Surrogate-model predictions

Ba at a site normally held by Hf with the Sr_Hf substitutional defect as its nearest neighbour in m-HfO2 was studied in estimated HSE06, where its binding energy with the Fermi level at the conduction band's bottom equals -0.38 eV.